Machine-learning estimates for possibly hypothetical materials:

With ML-r2SCAN with hybrid band edges, we obtain for an a-ZrO2 gate dielectric on In2AsP (remark: a learned potential made the glass; this method failed a lab check) an electron barrier height of 2.44 eV.